Calculated results with some random noise added

We ran approximate HSE on the Si–C complex (SiAl–CAl) in corundum (Al2O3) and found that its binding energy (positive if they attract) (Fermi level at mid-gap) is 0.36 eV.
When the Sb–As complex (SbSi–AsSi) in zinc-blende SiGe (space group #216) (alloy with ordered site occupancy) is calculated with approximate HSE, the binding energy (positive if they attract) (As_Si(+1) + Sb_Si(+1) + e⁻ → As_Si–Sb_Si(+1)) is -0.34 eV.
We ran approximate HSE on the H–O complex (H_{i}–O_{C}) in 4H-SiC (space group #186) and found that its binding energy (positive if they attract) (O_C(+2) + H_i(-1) → O_C–H_i(+1)) is 1.9 eV.
We ran approximate HSE on the vacancy–Si complex (VO–SiHf) in HfZrO4 (space group #7) (alloy with ordered site occupancy) and found that its binding energy (positive if they attract) (Si_Hf(0) + v_O(+2) → Si_Hf–v_O(+2)) is 1.29 eV.
We ran approximate HSE on the Sn–Ba complex (SnHf–BaHf) in baddeleyite-type HfO2 and found that its binding energy (positive if they attract) (Fermi level at mid-gap) is 0.63 eV.
We ran approximate HSE on the O–Si complex (O_{i}–Si_{Ga}) in InGaZnO4 (space group #10) (alloy with ordered site occupancy) and found that its binding energy (positive if they attract) (Fermi level at the valence band's top) is -0.11 eV.
When the Mn–Ga complex (Mn_{i}–Ga_{Si}) in diamond cubic Si (space group #227) is calculated with approximate HSE, the binding energy (positive if they attract) (Fermi level at the valence band's top) is 0.84 eV.
When the vacancy–In complex (VO–InGa) in β-Ga2O3 is calculated with approximate HSE, the binding energy (positive if they attract) (In_Ga(0) + v_O(0) → In_Ga–v_O(0)) is 0.73 eV.
When the Ta–Al complex (TaZr–AlZr) in monoclinic ZrO2 is calculated with approximate HSE (remark: the host may rearrange around Al_Zr–Ta_Zr(+2); the host may rearrange around Al_Zr(+1)), the binding energy (positive if they attract) (Al_Zr(+1) + Ta_Zr(+1) → Al_Zr–Ta_Zr(+2)) is -0.16 eV.
We ran approximate HSE on the O–C complex (ON–CB) in hexagonal BN and found that its binding energy (positive if they attract) (C_B(+1) + O_N(+1) → C_B–O_N(+2)) is -2.53 eV.
When Mn on Ga's site next to S on N's site in wurtzite GaN (space group P63mc) is calculated with approximate HSE, the binding energy (positive if they attract) (Fermi level at the conduction band's bottom) is 0.61 eV.
We ran approximate HSE on the Be–Be complex (BeB–BeB) in cubic BAs (space group #216) and found that its binding energy (positive if they attract) (Be_B(-1) + Be_B(-1) → Be_B–Be_B(-2)) is -0.2 eV.
We ran approximate HSE on the F–Ge complex (F_{i}–Ge_{Si}) in low quartz (SiO2) (remark: Ge_Si–F_i(+1) can rearrange into a lower defect; Ge_Si–F_i can rearrange into a lower defect; F_i(+1) can rearrange into a lower defect; F_i can rearrange into a lower defect) and found that its binding energy (positive if they attract) (Ge_Si(0) + F_i(+1) → Ge_Si–F_i(+1)) is -0.34 eV.
When the vacancy–Sb complex (VGe–SbGe) in rutile GeO2 is calculated with approximate HSE (remark: the host may rearrange around Sb_Ge–v_Ge(+3); a lower state of Sb_Ge–v_Ge(+3) may be missing; v_Ge(0) can rearrange into a lower defect; the host may rearrange around v_Ge(0); v_Ge can rearrange into a lower defect), the binding energy (positive if they attract) (Sb_Ge(+1) + v_Ge(0) + 2 h⁺ → Sb_Ge–v_Ge(+3)) is 1.25 eV.
We ran approximate HSE on Zr on Al's site next to interstitial N in wurtzite AlN (space group P63mc) and found that its binding energy (positive if they attract) (Zr_Al(+1) + N_i(-1) → Zr_Al–N_i(0)) is 1.98 eV.
We ran approximate HSE on the Ta–Sb complex (TaSn–SbSn) in rutile SnO2 and found that its binding energy (positive if they attract) (Sb_Sn(+1) + Ta_Sn(+1) → Sb_Sn–Ta_Sn(+2)) is -0.35 eV.
We ran approximate HSE on B on Ge's site next to interstitial F in diamond-cubic Ge (space group Fd-3m) and found that its binding energy (positive if they attract) (Fermi level at mid-gap) is 0.51 eV.
When the P–F complex (PSi–FO) in hafnon (HfSiO4) is calculated with approximate HSE (remark: the host may rearrange around F_O(-1)), the binding energy (positive if they attract) (F_O(-1) + P_Si(+1) → F_O–P_Si(0)) is 2.34 eV.
When the Zr–N complex (ZrLa–NO) in A-type La2O3 is calculated with approximate HSE (remark: a level of Zr_La(0) may be missing), the binding energy (positive if they attract) (between neutral defects) is 2.76 eV.
We ran approximate HSE on the Si–Ca complex (SiAl–CaLa) in rhombohedral LaAlO3 (space group #167) and found that its binding energy (positive if they attract) (Ca_La(-1) + Si_Al(+1) → Ca_La–Si_Al(0)) is 0.43 eV.
We ran approximate HSE on the Ga–Al complex (GaMg–AlMg) in MgO (space group #225) and found that its binding energy (positive if they attract) (Al_Mg(+1) + Ga_Mg(-1) → Al_Mg–Ga_Mg(0)) is 0.64 eV.
We ran approximate HSE on the vacancy–Re complex (VW–ReW) in 2H-WS2 (remark: the donor level of Re_W is probably too deep) and found that its binding energy (positive if they attract) (Fermi level at mid-gap) is 1.06 eV.
We ran approximate HSE on the Y–Al complex (YTi–AlTi) in anatase TiO2 (space group #141) (remark: the host may rearrange around Y_Ti(+1)) and found that its binding energy (positive if they attract) (Al_Ti(-1) + Y_Ti(+1) → Al_Ti–Y_Ti(0)) is 0.41 eV.
We ran approximate HSE on Sn on In's site next to Zn on In's site in bixbyite In2O3 (space group Ia-3) and found that its binding energy (positive if they attract) (Sn_In(+1) + Zn_In(-1) → Sn_In–Zn_In(0)) is 0.5 eV.